Machine-learning estimates, not calculations

We ran ML-estimated HSE on the complex formed by an Al atom occupying a Zr lattice site and a Te atom occupying an O lattice site (AlZr–TeO) in monoclinic ZrO2 (P21/c) (remark: shallow levels aren't counted) and found that its transition level above valence band (+7/+5) is 0.28 eV. We ran estimated HSE on the complex formed by an Ag atom occupying a Ti lattice site and a Mn atom occupying a Ti lattice site (AgTi–MnTi) in anatase TiO2 (remark: shallow levels aren't counted) and found that its transition level above valence band (0/-1) is 1.36 eV. When the complex formed by a Mg atom occupying a Ga lattice site and interstitial Cu (Mg_Ga–Cu_i) in GaN is calculated with surrogate HSE (remark: shallow levels aren't counted), the transition level above valence band (+1/0) is 1.2 eV. When the complex formed by a P atom occupying an Al lattice site and an O-site vacancy (PAl–VO) in α-Al2O3 is calculated with ML-estimated HSE (remark: shallow levels aren't counted), the transition level above valence band (-3/-4) is 7.3 eV. When the complex formed by a Ta atom occupying a Hf lattice site and interstitial Cr (Ta_Hf–Cr_i) in monoclinic HfO2 is calculated with ML-HSE (remark: shallow levels aren't counted), the transition level above valence band (+2/+1) is 3.39 eV. When a vacancy of O next to interstitial Ni in beta-Ga2O3 (C2/m) is calculated with estimated HSE (remark: shallow levels aren't counted), the transition level above valence band (+2/+1) is 2.63 eV. When the complex formed by an As atom occupying a Si lattice site and a Ni atom occupying a Hf lattice site (AsSi–NiHf) in tetragonal HfSiO4 (I41/amd) is calculated with ML-predicted HSE (remark: shallow levels aren't counted), the transition level above valence band (-3/-4) is 6.59 eV.